Estimated by a model fitted to DFT

## Cmcm Y3Ge4(001) on P63/m Si3N4(10-10)
ML-r2SCAN+rVV10 results
remark: this method failed a lab check: work of separation
separation work: 2.34 J m-2

## GdScO3(100)/TiO2(101) [P42/mnm]
ML-r2SCAN+rVV10 results
separation work: 1.61 J m-2

## cubic ZnS(110)/BaSrTi2O6(110) [perovskite (100)]
ML-r2SCAN+rVV10 results
separation work: 0.58 J m-2

## Ru(0001) deposited on Ti-terminated orthorhombic perovskite-structured CaTiO3(010)
ML-r2SCAN+rVV10 results
remark: this method failed a lab check: a work of adhesion's change between two substrates
ideal work of separation (W_sep): 1.83 J m-2